Compound & Symmetry & System & Functional & Remark & Acceptor level (0/−1) above Ev [eV] \\
\hline
silicon & No. 227 & Ga on a lattice site & ML-r2SCAN with HSE06 band edges & further charges may be stable & 0.06 \\
BaF2 & Pnma & F vacancy & ML-DD-RSH-CAM & further charges may be stable & 9.34 \\
Zn2AlO2N & Cmc21 & Mg on Al's site & ML-r2SCAN with HSE06 band edges & further charges may be stable & 1.49 \\
ordered ZnSiSb₁.₅P₀.₅ & No. 5 & Sb vacancy defect & ML-DD-RSH-CAM & further charges may be stable & 0.33 \\
SrIn₂Se₄ & No. 70 & Sb substitutional on Se & ML-r2SCAN+rVV10 with HSE06 band edges & further charges may be stable & 1.34 \\
BiAu₃O₆ & No. 65 & O vacancy defect & ML-HSE & further charges may be stable & 1.12 \\
Ca₃Al₂Si₃O₁₂ & No. 230 & Mg substitutional on Ca & ML-HSE & further charges may be stable & 6.64 \\
SbO(AsO₄) & No. 19 & Pt substitutional on Sb & ML-HSE & further charges may be stable & 1.86 \\
Cu₂ZnSiTe₃S & No. 8 & Mn substitutional on Si & ML-HSE & further charges may be stable & 0.13 \\
copper aluminum oxide & No. 173 & O self-interstitial & ML-r2SCAN with HSE06 band edges & further charges may be stable & 1.67 \\
RhTeP & No. 14 & P vacancy defect & ML-DD-RSH-CAM & further charges may be stable & 0.41 \\
Zr2Sc2Zn2O9 & I4/m & Al on Zr's site & ML-r2SCAN with HSE06 band edges & further charges may be stable & 1.04 \\
Ba15Sr8EuAs16 & P1 & Sr vacancy & ML-r2SCAN+rVV10 with HSE06 band edges & further charges may be stable & 0.30 \\
Ca₂YPaO₆ & No. 146 & F substitutional on O & ML-r2SCAN with HSE06 band edges & further charges may be stable & 5.16 \\
BaSnSb₂S₆ & No. 31 & Sb self-interstitial & ML-HSE & further charges may be stable & 1.33 \\
La₂WO₆ & No. 19 & Cu at an interstitial site & ML-DD-RSH-CAM & further charges may be stable & 5.26 \\